Machine-learning estimates for possibly hypothetical materials (not calculations):

Task: estimate the ML-r²SCAN result for monoclinic Ag1 Cd1 O8 S2 (C2/m, #12).
Answer: hole effective mass mh* 2.63 m_0

Task: estimate the ML-r²SCAN result for CaScPO5 (P3121).
Answer: CBM effective mass 2.27 m_0